Within ML-DFT (r2SCAN), ZnSb2 (100) (Pna2_1, orthorhombic) is found to have an IP of 4.64 eV.
Within ML-r2SCAN+rVV10, CsGeTe (111) (Fm-3, cubic) is found to have an IP of 3.37 eV.
HgZn2F6 (0001) (P3_112, trigonal) was studied in ML-r2SCAN+rVV10, where its IP equals 8.46 eV.
Within ML-DFT (r2SCAN), cupric hydrogen phosphate (12-32) (R-3, rhombohedral) is found to have an IP of 7.39 eV.
Within ML-r2SCAN+rVV10, the (1-12) surface of NbV2CrInO12 (P1) is found to have an IP of 8.11 eV.
C18H15Cl2NO3 (100) (P-1, triclinic) was studied in ML-DFT (r2SCAN), where its IP equals 5.40 eV.
Within ML-DFT (r2SCAN), magnesium monoxide (10-10) (P6_3mc, hexagonal) is found to have an IP of 5.55 eV.
Within ML-r2SCAN+rVV10, GeOBr2 (0001) (P6_3/mmc, hexagonal) is found to have an IP of 7.04 eV.
ScGa3O6 (10-11) (R-3m, rhombohedral) was studied in ML-DFT (PBEsol), where its IP equals 6.95 eV.
Within ML-r2SCAN+rVV10, the (021) surface of RbPdPaS3 (Cmcm) is found to have an IP of 4.07 eV.
Within ML-DFT (r2SCAN), the (10-11) surface of CaSnBr2F2 (R32) is found to have an IP of 6.39 eV.
ordered Ga0.5Al1.5S3 (001) (P2_1, monoclinic) was studied in ML-r2SCAN+rVV10, where its IP equals 6.57 eV.
The (0001) surface of Ba2SbMoBr2Cl3 (R-3m) was studied in ML-r2SCAN+rVV10, where its IP equals 4.91 eV.
Within ML-DFT (r2SCAN), Cs2MgSnTe4 (110) (C2/c, monoclinic) is found to have an IP of 4.29 eV.
Within ML-r2SCAN+U, the (120) surface of CsCrCoRhF8 (Imma) is found to have an IP of 5.33 eV.
zinc phosphorus triselenide (010) (C2/m, monoclinic) was studied in ML-r2SCAN+rVV10, where its IP equals 5.75 eV.
Within ML-r2SCAN+rVV10, CsI4 (102) (P2_1/c, monoclinic) is found to have an IP of 5.93 eV.
H3C2 (11-1) (C2/c, monoclinic) was studied in ML-r2SCAN+rVV10, where its IP equals 5.48 eV.
MgBaN2 (31-1) (C2/m, monoclinic) was studied in ML-DFT (r2SCAN), where its IP equals 2.38 eV.
RaK2F4 (114) (I4_1/a, tetragonal) was studied in ML-DFT (r2SCAN), where its IP equals 6.26 eV.
Within ML-DFT (r2SCAN), the (118) surface of FeGaN2 (P-4m2) is found to have an IP of 4.83 eV.
Within ML-r2SCAN+rVV10, In2Se5 (110) (I4/m, tetragonal) is found to have an IP of 5.82 eV.
Within ML-r2SCAN+rVV10, cadmium aluminum selenide (110) (I-4, tetragonal) is found to have an IP of 6.15 eV.
The (001) surface of Ra2Sn3O8 (P21/c) was studied in ML-DFT (r2SCAN), where its IP equals 4.90 eV.